Machine-learning estimates for materials that may not exist (not first-principles results):

ML-r2SCAN with HSE06 band edges run on Dion–Jacobson layered perovskite CsSr₂Nb₃O₁₀, point defect Nbᵢ (remark: further charges may be stable) finished: ε(1+/0) − Ev = 3.15 eV
ML-r2SCAN+rVV10 with HSE06 band edges run on Ag₂In₂Se₃S (C2), point defect Br_Se (remark: further charges may be stable) finished: ε(1+/0) − Ev = 1.11 eV